Rough figures, taken from calculations and perturbed at random

Q: What does approximate HSE06 give for N on O's site next to Ta on Hf's site in monoclinic HfO2 (P21/c)?
A: The binding energy of the complex (energy cost of separating the pair) for (N_O-Ta_Hf)^{0} from N_O^{-} + Ta_Hf^{+} is 0.66 eV.